Estimated by a model fitted to DFT

Calculations on Chevrel-phase Mo3Te4 (01-12) with an orthorhombic Cu2GeTe3 (010) overlayer with ML-estimated r2SCAN+rVV10 yield a work of separation W_sep of 0.49 J/m². With ML-estimated r2SCAN+rVV10, we obtain for fcc Al (100) with a bcc Mo (110) overlayer a work of separation W_sep of 4.33 J/m². With ML-estimated r2SCAN+rVV10, we obtain for rhombohedral CuRhO2 (10-14) with a cubic HoTl (110) overlayer (remark: this method failed a lab check: work of separation) a work of separation W_sep of 3.62 J/m². With ML-estimated r2SCAN+rVV10, we obtain for R-3m Pt2Te3(0001) on P-31m InSiTe3(0001) (remark: this method failed a lab check: work of separation) a work of separation W_sep of 0.4 J/m². With ML-estimated r2SCAN+rVV10, we obtain for tetragonal NbTe4 (100) with a cubic BaNbO3 (110) overlayer a work of separation W_sep of 0.95 J/m². With ML-estimated r2SCAN+rVV10, we obtain for D0a TaNi3 (010) with a FeB-type ZrGe (001) overlayer a work of separation W_sep of 3.58 J/m². With ML-estimated r2SCAN+rVV10, we obtain for I4/mcm CoSn2(110) on Fd-3m Si(100) (remark: this method failed a lab check: work of separation) a work of separation W_sep of 2.25 J/m². With ML-estimated r2SCAN+rVV10, we obtain for tetragonal PrOI (001) with a kesterite Cu2ZnGeTe4 (001) overlayer a work of separation W_sep of 0.26 J/m².